Surrogate-model predictions

| Crystal | Space group | System | Method | Result |
|---|---|---|---|---|
| 4H-silicon carbide | P63mc | interstitial vanadium diffusion, singly positive | estimated hybrid DFT (HSE06) | migration barrier 3.01 eV |
| TiO2 | - | substitutional Fe on the Ti sublattice diffusing with a Ti vacancy in the -5 charge state, anatase | surrogate r2SCAN | activation energy for migration 2.06 eV |